Surrogate-model predictions

The (C_O + Sc_Si) complex in alpha-quartz SiO2 was studied in ML-HSE, where its binding energy for C_O^{2+} + Sc_Si^{+} -> (C_O–Sc_Si)^{3+} (positive if bound) equals 5.68 eV.

Ni interstitial migration in Al2O3 (space group R-3c, no. 167) (corundum, q = +3) was studied in ML-predicted r²SCAN, where its migration barrier equals 3.4 eV.

Zr interstitial migration in GaP (space group F-43m, no. 216) (zinc-blende, q = +4) was studied in ML-predicted HSE, where its migration barrier equals 2.37 eV.

Sb interstitial migration in In2O3 (space group Ia-3, no. 206) (bixbyite, q = +1) was studied in ML-predicted r²SCAN, where its migration barrier equals 1.11 eV.

Within surrogate HSE, the (Ta_La + H_i) complex in A-La2O3 (remark: shallow levels aren't counted) is found to have a (-/0) thermodynamic transition level above the valence band edge of 4.71 eV.

S migration by the vacancy mechanism in Y3Al5O12 (space group Ia-3d) (garnet, on O's site, paired with a vacancy of O, charge 0) was studied in ML-HSE, where its migration barrier equals 3.72 eV.

Within ML-predicted HSE, the (Mg_Zr + N_O) complex in ordered Hf0.5Zr0.5O2 (space group Pc, no. 7) (atomically ordered alloy) (remark: shallow levels aren't counted) is found to have a (0/+) thermodynamic transition level below the conduction band edge of 3.28 eV.

The (Bi_Si + Pd_Si) complex in diamond cubic Si was studied in surrogate HSE, where its binding energy for Bi_Si^{+} + Pd_Si^{0} -> (Bi_Si–Pd_Si)^{+} (positive if bound) equals 0.22 eV.

The (As_Mg + P_Mg) complex in rocksalt MgO was studied in ML-estimated HSE, where its binding energy for As_Mg^{-} + P_Mg^{-} -> (As_Mg–P_Mg)^{2-} (positive if bound) equals 1.93 eV.

Al interstitial migration in ZrO2 (space group P42/nmc, no. 137) (tetragonal, q = +3) was studied in ML-estimated HSE, where its migration barrier equals 2.16 eV.

Within estimated HSE, the (B_Si + Br_O) complex in hafnon (HfSiO4) is found to have a binding energy for B_Si^{+} + Br_O^{2+} -> (B_Si–Br_O)^{3+} (positive if bound) of 1.59 eV.

As migration by the vacancy mechanism in SiC (space group F-43m) (3C, on C's site, paired with a vacancy of C, charge +1) was studied in estimated r²SCAN, where its migration barrier equals 5.39 eV.